Neither calculated nor measured, every value below is a machine-learned model's estimate of what the named method would find. Some random noise has been added.

For the Os(0001)/ReB2(11-20) (rhenium diboride structure) interface with an amount of B equivalent to 0.73 ML (remark: not checked against measurements), we find the surrogate r2SCAN relaxed work of adhesion to be 4.17 J/m2.
System: Rh(111) on tetragonal zirconia-type HfO2(001) with 1.2e15 atoms/cm² of B trapped beneath the film (remark: not checked against measurements); functional: surrogate r2SCAN; interfacial work of separation (both surfaces relaxed, impurity retained by the one that binds it more strongly): 1.53 J/m2.
Here the relaxed adhesion energy (work per area to split the interface, minimized over which surface keeps the impurity) for Al2O3(11-20) (corundum structure) coated with Pd(001), with N at 5.6 atoms per nm² at the boundary (remark: this method failed a lab check: a work of adhesion's change between two substrates) is given by surrogate r2SCAN+rVV10 as 0.6 J/m².
The surrogate r2SCAN data give the work of separation (relaxed, with the impurity staying on whichever surface gives the lower energy) for Rh(001) in contact with MgGa2O4(001) (spinel structure) across an interface containing a sheet density of 5.8e14 Zr atoms per cm² (remark: not checked against measurements) as 1.9 J/m2.
